Estimates, from a fitted model

# ML-estimated bulk modulus [GPa]; ML-estimated Debye temperature [kelvin]; ML-estimated formation enthalpy [eV/atom]
NiLi$_{2}$SeO$_{5}$: 90 500 -1.56
LiBi$_{2}$: 38 125 -0.26
Mn0.96Pd0.04: 120 417 -0.06
NaAg$_{3}$(RhO$_{3}$)$_{2}$: 110 263 -0.74
KYbTeO$_{4}$: 48 283 -2.37
Ba0.2Sr0.8WO4: 68 302 -2.79
NYb₂InGe₂: 80 259 -0.82
SePdBa: 57 213 -1.45
Mg$_{2.85}$Sr$_{0.15}$Bi$_{2}$: 38 177 -0.38
RbNiCoSe$_{3}$: 27 174 -0.63
Te$_{3}$Se$_{10}$: 17 158 -0.01
LaCuBi$_{2}$: 66 182 -0.64
Zr$_{3}$HgSe$_{7}$: 52 202 -1.26
La0.9Ho0.1: 29 144 -0.06
BaDy$_{2}$Al$_{2}$O$_{7}$ (No. 139): 170 531 -3.65
YRu$_{4}$As$_{12}$ (No. 204): 130 365 -0.47
FeNO$_{4}$: 40 366 -0.79
CrReRuNi: 270 452 -0.05
Cr$_{0.75}$Rh$_{0.25}$Si$_{2}$: 170 685 -0.32
FeBaO$_{2}$: 90 337 -2.25
CoBrO: 32 220 -0.91
Zr$_{3}$O$_{5}$: 170 534 -3.52
Ba2Ni0.94Fe0.06TeO6: 110 353 -2.23
Nd8Ti6MnCoO27: 170 487 -3.40